Estimates, from a fitted model

Columns: ML-estimated polycrystalline Poisson's ratio; ML-estimated highest zone-center phonon frequency [cm⁻¹]; ML-estimated Debye temperature [K]; ML-estimated atomic volume [Å³/atom]
orthorhombic InCl3 (Pnma, #62) = 0.27 309 167 26
Cr2CN = 0.24 730 763 8.5
Pb2MoBi2O9 = 0.29 834 230 15.6
monoclinic SC (P21/c, #14) = 0.30 1445 156 22
Mo0.98Nb0.02Se2 = 0.22 355 252 20
Ce0.1Y0.9Si1.67 = 0.25 412 416 19.3
Mo22V3 = 0.31 287 450 15.3
tetragonal AlP2W5 (I4/mcm, #140) = 0.32 482 354 14.3